Estimates, from a fitted model

Each compound, then its ML-estimated coefficient of thermal conductivity [W/(m K)]
Ag₃NbS₃.₉Se₀.₁ is 0.9
CdIn₂GeP₄ is 9
Pt₀.₉₂Sn₀.₀₈Se is 6.2
Mg₂ZnBi₂ is 1.9
Mg₂.₇Ca₀.₃Sb₂ (#164) is 2.2
RhSeF is 6.7
Ag₃P₀.₇₈Sb₀.₂₂S₃ is 0.28
Pd₂O₆F₉ (#189) is 2.2
ZrP₂S₆ is 2.8
AlFe7O12 (C2/c) is 7.7
Br2O5 is 2.2
Ni₁.₄₄Pt₁.₅₆Hf₂Ge₂ (#166) is 6.3
Be₀.₀₃Zn₀.₉₇S is 11
DyP₂BrO₄ is 2.3
Zr₀.₆Hf₀.₄As₁.₅₉Se₀.₃₉ (#129) is 4.9
Cr2Co7As4 is 2.5
CaCd₂Ga₄As₅P is 1.9
LaC₃H₅SO₆ (#11) is 1.7
AgIn₅O₈ (#227) is 6.7
Ru4P2Y (P42/mnm) is 11
SnHgAs₂ (#122) is 2.8
Zr₀.₅₅Ti₀.₄₅CoSb is 12
Sr(HO)₂ is 8
Ni₀.₅₈Fe₀.₄₂O is 9
Li2ZrSe3 is 1.4
AgO₂Sb is 1.3
Rb₀.₈Tl₀.₂O₂ is 0.9
SrBe₂Sb₂ is 6.7
Ba₁.₈Eu₁.₂Al₂S₆ is 1.1
TlTbS₁.₉₇O₀.₀₃ is 1.1
CuCo₀.₈₂Sn₁.₁₈S₄ is 1.7
AlFe₂O is 13